Formula & Symmetry & Functional & High-frequency dielectric constant ε_∞ \\
\hline
triclinic Zn₂Cu₂O₃ & P1, #1 & ML-r2SCANh & 5.26 \\